Estimates, from a fitted model

For each compound: ML-estimated band-gap energy [eV]; ML-estimated heat conductivity [W/(m K)]
Zn1.65Mn0.04Cu1.28As2O8: 2.92, 3.3
Ba3In1.8Ga0.2Cl2O5: 3.49, 1.9
Tl2Zn3Te4: 1.39, 0.75
KAlS2: 4.48, 2.3
CeTmSe3: 1.10, 1.0
Ba8Sr0.95Ca0.05B6N12: 3.05, 1.7
Pb0.97Sr0.03TiO3 [P4mm, No. 99]: 3.59, 2.6
NaGdBr4: 4.95, 0.77
EuMg2As2 [P-3m1, No. 164]: 1.17, 4.7
Ba2NdTaO6: 4.36, 2.0
Ni3Te2WO10: 2.97, 2.0
NdNb3O9: 3.49, 1.6
Ba0.5798Sr0.0242Eu0.387Ti1.01O2.97: 2.35, 2.2
Sr0.08P2Zn2.92: 1.29, 3.0
Ca7SiTe3As8: 1.25, 1.1
O7Ta2: 3.29, 5.2
Tl2Sb2PdSe5: 0.85, 0.57
K3LaCl6: 6.43, 1.0
Ba3TmSe4Cl: 2.86, 0.9
Zn6S5Br2: 2.90, 2.0
LuIn3PbSe8: 1.38, 0.52
Cd12Si17(B4O29)2: 5.35, 3.0
Sr2TbSbO6: 4.02, 2.6
EuSb3As4O12 [Im-3, No. 204]: 2.40, 2.0
Cs2CdSnTe4: 1.38, 0.48
Rb2Cd(TeO3)2: 3.99, 1.0
Ba2Y6Hf3Te2S15: 1.53, 1.1
Na3FeC2IO6: 2.86, 1.5
InAs0.72Sb0.28: 0.19, 8
Cr0.9V0.1O2F2: 2.16, 1.7
Ga1.94Al0.06O3: 5.03, 9
La8V7S22: 0.61, 1.3